# Predictions of a model fitted to DFT for real and hypothetical materials

1. orthorhombic FeHg₄Sc in Pmma: ML-r2SCAN plasma frequency 3.21 eV
2. monoclinic O₂SbTi in C2/c: ML-r2SCAN+U plasma frequency 6.00 eV
3. Ti16In4Cu3Pt in P4/mmm: ML-r2SCAN plasma frequency 2.07 eV
4. Zr6ZnN in R-3: ML-r2SCAN plasma frequency 2.48 eV
5. Mg3In2Sc2 in C2/m: ML-r2SCAN plasma frequency 3.49 eV
6. orthorhombic AsGe₆S₂ in Pnnm: ML-r2SCAN plasma frequency 2.73 eV
7. orthorhombic Al₅FeRu₆ in Immm: ML-r2SCAN plasma frequency 3.65 eV
8. trigonal Ba₃Bi₂NdO₉ in P-3m1: ML-r2SCAN plasma frequency 2.05 eV
9. monoclinic Au₆MnZn in P2₁/m: ML-r2SCAN plasma frequency 5.69 eV
10. monoclinic AuBi₂Pb₂Pd₃ in Cm: ML-r2SCAN plasma frequency 4.33 eV
11. La3In3Ga in C2/m: ML-r2SCAN plasma frequency 1.84 eV
12. Y8Sc3Zn4Cu15 in Pmmm: ML-r2SCAN plasma frequency 3.82 eV
13. Ca4Ag6AsP in Fmmm: ML-r2SCAN plasma frequency 2.48 eV
14. rhombohedral Pd₇Si₂Sr₃ in R-3m: ML-r2SCAN plasma frequency 3.59 eV
15. orthorhombic Ba₂BiSb in Amm2: ML-r2SCAN+rVV10 plasma frequency 1.09 eV
16. Ni9Ru3B4 in Pm: ML-r2SCAN plasma frequency 2.56 eV